Approximate values from a learned model for known or invented materials

| Formula | Symmetry | Theory | Piezoelectric voltage constant g_33 maximized over crystal orientation [mV m/N] |
|---|---|---|---|
| TbWO4 | I4122 | ML-r²SCAN+U and HSE06 | 1 |
| magnesium aluminum selenide Mg3Al2Se6 | No. 146 | ML-r²SCAN+rVV10 and r²SCAN | 87 |
| ordered Sn0.25Ge0.25Si0.5 | No. 122 | ML-r2SCAN meta-GGA | 0 |
| manganese indium aluminum selenide MnInAlSe4 | No. 82 | ML-r²SCAN+rVV10 and PBEsol+U | 48 |
| copper chromium oxide Cu2CrO4 | No. 121 | ML-r²SCAN+rVV10 and r²SCAN | 40 |
| Hf6ZrTi2O15 | P1 | ML-r²SCAN+U and HSE06 | 20 |
| RaIrSi4O11 | No. 33 | ML-r²SCAN+U and HSE06 | 21 |
| BaCd3AgSb4As3 | No. 8 | ML-r²SCAN+rVV10 and r²SCAN | 22 |
| SbO(PO4) | No. 19 | ML-r2SCAN meta-GGA | 7 |
| cobalt vanadium gadolinium fluoride CoVGdF6 | No. 143 | ML-r²SCAN+U+rVV10 and HSE06 | 80 |
| Tb3CuSiS7 | No. 173 | ML-r2SCAN meta-GGA | 138 |
| ordered Hg0.5Mg0.5S | No. 122 | ML-r²SCAN+rVV10 and r²SCAN | 85 |